We used a machine-learned model to estimate what the named method would give for every value below; these are not calculations or measurements. Some random noise has been added.

Going by ML-estimated r2SCAN+rVV10, the interfacial work of separation (both surfaces relaxed, impurity retained by the one that binds it more strongly) for RuAl(110) deposited over Mn at 0.83 monolayer coverage on rhenium diboride-type ReB2(11-20) (remark: this method has passed no lab check, and failed one on pairs that react) should be 4.68 J/m².
Within the ML-estimated HSE06 approximation, the neutral-pair binding energy (positive when the pair is more stable than its separate neutral parts) for N occupying one Ge site and the H-on-Si substitution on neighbouring sites in SiGe (F-43m) takes the value about 2.6 eV.
For the binding energy (drop in energy from two distant neutral defects to one neutral pair) for the As_Si substitutional defect and Ta occupying one Si site in adjacent positions in the SiGe, ordered as zinc blende (the real alloy is random) lattice, the ML-estimated HSE06 value is 0.7 eV.
If you need the work of separation (relaxed, with the impurity staying on whichever surface gives the lower energy) for RuAl(110) bonded to rhombohedral perovskite-type LaAlO3(10-14) with 0.83 ML of C in between (remark: not checked against measurements), ML-estimated r2SCAN gives 0.8 J/m2.
For the Au(001)/YF3(111) (β-YF3 structure) interface after the addition of a sheet density of 1.0e15 C atoms per cm² (remark: this method failed a lab check: a work of adhesion's change between two substrates), we find the ML-estimated r2SCAN+rVV10 separation energy per unit area (after relaxation, impurity kept on the side that minimizes the energy) to be about 0.4 J/m².
In the case of the Cu(111)/V2O5(001) (shcherbinaite structure) interface after the addition of 11.0 Zr atoms per square nanometre (remark: not checked against measurements), the impurity-modified work of separation from ML-estimated r2SCAN is 2.41 J/m2.
Our ML-estimated HSE06 estimate of the binding energy (neutral pair relative to its separate neutral parts, positive if bound) for the O interstitial next to Na substituting for Si in SiGe is about 1.3 eV.
If you need the work of separation after relaxation for the Ta(110)/rhombohedral trifluoride-type AlF3(10-10) stack with a sheet density of 5.8e14 F atoms per cm² between the layers (remark: not checked against measurements), ML-estimated r2SCAN gives 0.3 J/m2.
The ML-estimated HSE06 data give the defect-pair binding energy (all species neutral, positive for attraction) for an extra S atom between lattice sites next to Mo substituting for Ti in anatase TiO2 as about 0.8 eV.
